Output of a DFT surrogate for known or invented materials:

According to ML-r2SCAN+rVV10, OsBeP [I4mm] has a calculated density of 10.8 g/cm3.
At the ML-r2SCAN+rVV10 shifted to the HSE06 gap level, C14H9AuP4O2 [P2_1] shows an Abbe's number of 12.5.